Rough figures, taken from calculations and perturbed at random

Task: estimate the approximate HSE06 result for the 1NN complex of C substituting for Si with B at a site normally held by Si in low quartz (SiO2).
Answer: 0/-1 ionization level above the VBM 3.36 eV

Q: What does approximate HSE06 give for the nearest-neighbour pair of a vacancy left by a missing Hf atom and one W atom in place of a host Hf atom in Hf0.5Zr0.5O2 in hafnia's polar orthorhombic form, with Hf and Zr in alternate (001) planes (remark: W_Hf–v_Hf(-5) may not be converged; some electrons of W_Hf–v_Hf(-7) may be the host's own; W_Hf–v_Hf(-7) may not be converged; W_Hf–v_Hf can rearrange into a lower defect; a level of W_Hf–v_Hf may be missing)?
A: The thermodynamic -5/-7 level above the valence band is 5.23 eV.

Q: What does approximate HSE06 give for H at an interstitial site and Mg substituting for Hf side by side in o-HfO2 (Pca21) (remark: the host may rearrange around Mg_Hf–H_i(+1))?
A: The transition level above valence band (+1/-1) is 0.81 eV.

Q: What does approximate HSE06 give for a complex of a vacant N site and H at an interstitial site at nearest-neighbour separation in orthorhombic Si2N2O (remark: v_N–H_i(0) can rearrange into a lower defect; v_N–H_i can rearrange into a lower defect)?
A: The 0/-2 ionization level above the VBM is 5.25 eV.

Q: What does approximate HSE06 give for Be substituting for C next to Sn on the C site in cubic diamond (C)?
A: The ε(+1/0) − E_V is 0.27 eV.

Q: What does approximate HSE06 give for the nearest-neighbour configuration of Ga at a site normally held by Al and Ti occupying one Al site in α-Al2O3?
A: The thermodynamic charge transition level (+1/0) from the valence band is 4.73 eV.

Task: estimate the approximate HSE06 result for a Li_Ga substitution next to an extra, interstitial lithium atom in beta-Ga2O3 (C2/m).
Answer: transition level above valence band (+1/0) 0.85 eV

Task: estimate the approximate HSE06 result for Ga on Si's site next to Si on C's site in 4H-SiC (remark: Ga_Si–Si_C(+5) can rearrange into a lower defect; Ga_Si–Si_C(+5) may not be converged; Ga_Si–Si_C(+1) can rearrange into a lower defect; Ga_Si–Si_C can rearrange into a lower defect).
Answer: ε(+5/+1) − E_V -0.65 eV

Q: What does approximate HSE06 give for Ca occupying one Al site with a single S atom replacing N as its nearest neighbour in wurtzite AlN (P63mc) (remark: at or just beyond a band edge in HSE06)?
A: The 0/-1 thermodynamic level (from VBM) is 5.67 eV.

Task: estimate the approximate HSE06 result for a complex of nitrogen on the oxygen site and scandium replacing a zirconium atom in monoclinic ZrO2 (P21/c) (remark: N_O–Sc_Zr(+4) may not be converged; the host may rearrange around N_O–Sc_Zr(+3)).
Answer: transition level above valence band (+4/+3) 0.85 eV

Task: estimate the approximate HSE06 result for a vacancy on the O site paired with the Si vacancy in hafnon, HfSiO4 (remark: the host may rearrange around v_O–v_Si(-4); v_O–v_Si(-4) may not be converged; v_O–v_Si can rearrange into a lower defect).
Answer: position of the -3/-4 level above the VBM 6.66 eV

Q: What does approximate HSE06 give for the first-neighbour pair formed by the W-on-In substitution and substitutional Sn on the Ga site in InGaZnO4 (P2/m) (an ordered alloy) (remark: Sn_Ga–W_In(+3) can rearrange into a lower defect; Sn_Ga–W_In(+2) can rearrange into a lower defect)?
A: The E(+3/+2) − E_VBM is 2.88 eV.